Approximate values: calculated results with some random noise added.

Approximate HSE predicts the energy at the top of the highest solute-atom jump for diffusion of the Be_Ca-Vac_Ca complex in fluorite-type calcium difluoride (q=-2) to be about 0.77 eV.
Method: approximate r2SCAN+rVV10; property: ideal work of separation; structure: the CoPt(100)/Cu(100) interface; value: 3.95 J/m².
Here the binding energy E_b (neutral defects, > 0 is attractive) for a pair made of a gallium vacancy defect and silicon substituting for gallium in InGaZnO4 (indium gallium zinc oxide) (P2/m, monoclinic, long-range-ordered alloy) (remark: Si_Ga–v_Ga can rearrange into a lower defect; the host may rearrange around v_Ga(0); v_Ga can rearrange into a lower defect) is given by approximate HSE as about 2.36 eV.
Entry for a vertical WSi2N4/GeSe heterostructure of monolayers: approximate r2SCAN+rVV10 with HSE06 band edges conduction-band offset (WSi2N4 minus GeSe) = about 0.12 eV.
Applied to fluorine substituting for oxygen in HfZrO4 (hafnium zirconate) (Pc, monoclinic, long-range-ordered alloy), approximate HSE gives the (0/−1) defect level above the top of the valence band as 5.9 eV.
The entry for the GaAs1−xSbx (x = 0.8125)/In0.8125Al0.1875As0.875Sb0.125 interface, strained to AlAs0.375Sb0.625 (001) records the approximate HSE06 + SOC conduction-band offset (In0.8125Al0.1875As0.875Sb0.125 minus GaAs0.1875Sb0.8125) as about -0.51 eV.
If approximate r2SCAN+rVV10 with HSE06 band edges is used for a ZnSe(110)/cubic ZnS(110) stack, the resulting conduction-band offset (ZnSe minus ZnS) is about -0.1 eV.
The short answer is that the approximate HSE (+2/0) defect level below the bottom of the conduction band for a pair made of zirconium substituting for yttrium and zirconium substituting for yttrium in cubic yttrium(III) oxide is 0.89 eV.
Density functional theory with approximate r2SCAN+rVV10 with HSE06 band edges puts the conduction-band offset (GaS minus GeH) for GaS on GeH at about -0.48 eV.
Checked the approximate r²SCAN vacancy formation energy for diffusion of the Ni_Pt-Vac_Pt complex in Pt (platinum) and got about 0.29 eV.
This section concerns a monoclinic HfZrO4(001) [ferroelectric hafnia (100)]/ScTaO4(010) stack, whose valence-band offset (HfZrO4 minus ScTaO4) in approximate r2SCAN+rVV10 with HSE06 band edges is about 0.37 eV.
This section concerns a vertical MoSeTe/MoxW1−xTe2 (x = 0.5) heterostructure of monolayers, whose conduction-band offset (MoSeTe minus Mo0.5W0.5Te2) in approximate r2SCAN+rVV10 with HSE06 band edges is 0.50 eV.
What does approximate r²SCAN give for the (0/−1) defect level above the top of the valence band of a pair made of zirconium substituting for silicon and nitrogen substituting for oxygen in α-quartz silicon(IV) oxide (P3221, trigonal)? 1.8 eV.
The short answer is that the approximate HSE binding energy E_b (Fermi level in the middle of the gap, > 0 is attractive) for a pair made of a titanium vacancy defect and niobium substituting for titanium in tetragonal strontium titanium oxide (I4/mcm, tetragonal) (remark: sensitive to the host's soft mode; the perfect host can distort, which the reference lacks; Nb_Ti–v_Ti can rearrange into a lower defect; v_Ti can rearrange into a lower defect) is -0.04 eV.
Question: For a pair made of a zirconium vacancy defect and tantalum substituting for hafnium in HfZrO4 (hafnium zirconate) (Pc, monoclinic, long-range-ordered alloy) (remark: the host may rearrange around Ta_Hf–v_Zr(0); Ta_Hf–v_Zr can rearrange into a lower defect; the host may rearrange around v_Zr(-1); v_Zr can rearrange into a lower defect), what is the binding energy E_b (Ta_Hf^{•} + Vac_Zr′ -> (Ta_Hf–Vac_Zr)^{×}, > 0 is attractive) in approximate PBE0? Answer: 0.2 eV.
